compound; functional; remark; work of separation [J/m^2]
Al₃Sc (111)/FeSi-type CoSi (001) interface; ML-r²SCAN+rVV10; this method failed a lab check; 2.9
Rh (111)/fluorite-type NiSi₂ (110) interface; ML-r²SCAN+rVV10; this method failed a lab check; 4.6
CuZn(110) on SiO2(0001) (quartz structure); ML-r²SCAN+rVV10; this method failed a lab check; 0.3
Zn(0001) on GaN(10−10) (wurtzite structure); ML-r²SCAN+rVV10; this method failed a lab check; 1.3
Tl(0001) on La-ended La2SiO5(010) (X1 oxyorthosilicate structure); ML-r²SCAN+rVV10; this method failed a lab check; 0.5
Pt₃Sn (111)/rock salt-type VC (110) interface; ML-r²SCAN+rVV10; this method failed a lab check; 3.6
Ni (111)/Ti-terminated 211 MAX-type Ti₂AlC (0001) interface; ML-r²SCAN+rVV10; this method failed a lab check; 5.4
Ir (111)/B-terminated CuAl2-type Ta₂B (001) interface; ML-r²SCAN+rVV10; this method failed a lab check; 5.4
Al (111)/rock salt-type NbN (001) interface; ML-r²SCAN+rVV10; this method failed a lab check; 1.7
Al₃Sc (111)/wurtzite-type ZnO (112̄0) interface; ML-r²SCAN+rVV10; this method failed a lab check; 1.8
Cu (001)/orthorhombic perovskite-type CaSnO₃ (001) interface; ML-r²SCAN+rVV10; this method failed a lab check; 1.6
Tl(0001) on B2O3(01−11) (trigonal boria structure); ML-r²SCAN+rVV10; this method failed a lab check; 0.2
Pd (111)/trigonal boria-type B₂O₃ (011̄1) interface; ML-r²SCAN+rVV10; this method failed a lab check; 0.5
Cu₃Au (111)/olivine-type BeAl₂O₄ (101) interface; ML-r²SCAN+rVV10; this method failed a lab check; 1.1
CuZn (110)/orthorhombic perovskite-type SrHfO₃ (001) interface; ML-r²SCAN+rVV10; this method failed a lab check; 1.1
La (111)/rock salt-type VC (001) interface; ML-r²SCAN+rVV10; this method failed a lab check; 2.6
Pb (001)/rock salt-type NbN (001) interface; ML-r²SCAN+rVV10; this method failed a lab check; 1.0
CuZn (110)/rock salt-type TiC (001) interface; ML-r²SCAN+rVV10; this method failed a lab check; 2.2
Al (111)/α-MoB-type MoB (112) interface; ML-r²SCAN+rVV10; this method failed a lab check; 3.1
W(110) on Pd2Si(11−21) (Fe2P structure); ML-r²SCAN+rVV10; this method failed a lab check; 4.1
Pd (001)/B-terminated aluminium diboride-type ScB₂ (112̄1) interface; ML-r²SCAN+rVV10; this method failed a lab check; 4.5
Rh(001) on NiSi(210) (MnP structure); ML-r²SCAN+rVV10; this method failed a lab check; 4.6
TiAl(101) on CoSi(110) (FeSi structure); ML-r²SCAN+rVV10; this method failed a lab check; 3.4
CoAl(110) on TiO2(101) (anatase structure); ML-r²SCAN+rVV10; this method failed a lab check; 1.1
V (110)/GeO₂ (100) (rutile type) interface; ML-r²SCAN+rVV10; this method failed a lab check; 4.2
Ag (001)/wurtzite-type GaN (112̄0) interface; ML-r²SCAN+rVV10; this method failed a lab check; 1.2
Sr (111)/rock salt-type NbN (001) interface; ML-r²SCAN+rVV10; this method failed a lab check; 1.2
Os (0001)/Ga-terminated 211 MAX-type Ti₂GaC (0001) interface; ML-r²SCAN+rVV10; this method failed a lab check; 4.3
TiN (001)/Zr-terminated orthorhombic perovskite-type CaZrO₃ (010) interface; ML-r²SCAN+rVV10; this method failed a lab check; 2.1
Ni(001) on V2C(110) (ζ-Fe2N structure); ML-r²SCAN+rVV10; this method failed a lab check; 4.6
AgMg (110)/Fe2P-type Pd₂Si (101̄1) interface; ML-r²SCAN+rVV10; this method failed a lab check; 2.3
Sn (100)/V-terminated A15-type V₃Si (111) interface; ML-r²SCAN+rVV10; this method failed a lab check; 2.7